Machine-learning estimates for materials that may not exist.

Task: estimate the ML-r²SCAN result for WDyO4Br (C2/m).
Answer: widest phonon gap 353 cm-1

Q: What does ML-r²SCAN give for MgCr2O4 (Pnma)?
A: The widest phonon gap is 8 cm-1.

Q: What does ML-r2SCAN+U give for murdochite-type MnMg6O8?
A: The widest phonon gap is 3 cm-1.

Q: What does ML-r²SCAN give for GaFeZn2O5 (P6_3/mmc)?
A: The widest phonon gap is 3 cm-1.

Task: estimate the ML-r2SCAN+U result for In6NiMo11O43 (Pbcn).
Answer: widest phonon gap 292 cm-1

Task: estimate the ML-r²SCAN result for Mg2BiYS6 (R3).
Answer: widest phonon gap 12 cm-1

Q: What does ML-r2SCAN+rVV10 give for PbRb8Sb4 (Fd-3m)?
A: The widest phonon gap is 5 cm-1.

Q: What does ML-r2SCAN+rVV10 give for NaCsBr2 (C2/c)?
A: The widest phonon gap is 14 cm-1.

Q: What does ML-r²SCAN give for Dy2Ba3O5S (P4/mmm)?
A: The widest phonon gap is 58 cm-1.

Q: What does ML-r2SCAN+U+rVV10 give for MnCuRb2Cl6 (P4/nmm)?
A: The widest phonon gap is 18 cm-1.

Q: What does ML-r²SCAN give for Ca5H3Cl7 (Pm)?
A: The widest phonon gap is 373 cm-1.

Task: estimate the ML-r²SCAN result for Pt2SmB2C (I4/mmm).
Answer: widest phonon gap 441 cm-1